Mg30NiCoO32 (I-4); ML-r²SCAN+U and HSE06; static εr: 9.3